Surrogate-model predictions

At the ML-r2SCAN+rVV10 level, a B1 HoS(100)/orthorhombic LaInO$_3$(100) junction (remark: this method failed a lab check: work of separation) shows a work of separation per unit area of 1.69 J/m^2. According to ML-r2SCAN+rVV10, a hexagonal TaB$_2$(10-12)/cubic ScPtSb(100) junction (remark: this method failed a lab check: work of separation) has a work of separation per unit area of 3.01 J/m^2. At the ML-r2SCAN+rVV10 level, F-43m BP(110) on P3121 BeF2(10-10) shows a work of separation per unit area of 1.15 J/m^2. At the ML-r2SCAN+rVV10 level, Fm-3m Co2MnAl(100) on Pnma SrHfO3(010) (remark: this method failed a lab check: work of separation) shows a work of separation per unit area of 2.17 J/m^2.